Machine-learning estimates

KLiSi2O5 [P21]
functional: ML-r2SCAN+U
high-frequency dielectric constant: 2.4

Cd<sub>0.3125</sub>Zn<sub>0.6875</sub>Se/Zn<sub>0.25</sub>Mg<sub>0.75</sub>S<sub>0.375</sub>Se<sub>0.625</sub> heterojunction on a (001) GaAs substrate
functional: ML-HSE06+SOC
remark: this method failed a lab check
CBM of Zn<sub>0.25</sub>Mg<sub>0.75</sub>S<sub>0.375</sub>Se<sub>0.625</sub> relative to Zn<sub>0.6875</sub>Cd<sub>0.3125</sub>Se: 0.6 eV

amorphous C85Al10B5 oxide
functional: ML-r2SCAN+rVV10
remark: a learned potential made the glass
formation energy E<sub>f</sub>: -2.3 eV/atom

IrPTe [Pca21], Sb on Te's site, in the growth that favours it most
functional: ML-r2SCAN with HSE06 band edges
remark: further charges may be stable
formation energy with the Fermi level at midgap: 0.4 eV

InRhLa<sub>2</sub> [P4bm]
functional: ML-r²SCAN
bare plasma frequency ω<sub>pl</sub>: 3.2 eV

MoZr<sub>4</sub>C<sub>5</sub> [R-3m]
functional: ML-r²SCAN
bulk elastic modulus: 254 GPa

Ga<sub>0.7</sub>Ta<sub>0.3</sub>O<sub>1.8</sub>/4H-SiC heterojunction
functional: ML-r2SCAN with hybrid band edges
remark: a learned potential made the glass; this method failed a lab check
ΔE<sub>c</sub> (Ga<sub>0.7</sub>Ta<sub>0.3</sub>O<sub>1.8</sub> relative to 4H-SiC): 0.1 eV

a-GeO<sub>2</sub>–ZrO<sub>2</sub>–K<sub>2</sub>O (86.5 mol% GeO<sub>2</sub>, 9.4 mol% ZrO<sub>2</sub>, 4.2 mol% K<sub>2</sub>O)
functional: ML-r2SCAN with HSE06's shift
remark: a learned potential made the glass; this method failed a lab check
predicted Tauc bandgap E<sub>g</sub>: 4.8 eV

(100)-oriented Zr<sub>3</sub>Ca<sub>2</sub>O<sub>8</sub> surface [C2/m]
functional: ML-r²SCAN
r2SCAN-calculated chlorine adsorption energy ΔE_Cl: 0.9 eV

CsHBrF [Pm]
functional: ML-r2SCAN+rVV10
predicted band gap: 5.2 eV

Ge [Fd-3m], Pt on Ge's site
functional: ML-r2SCAN with HSE06 band edges
remark: further charges may be stable
ε(+/0) − E<sub>v</sub>: 0.1 eV

ordered Be<sub>2</sub>Zn<sub>0.5</sub>Cd<sub>0.5</sub>Se<sub>3</sub> [Cmcm]
functional: ML-HSE
high-frequency dielectric constant: 5.7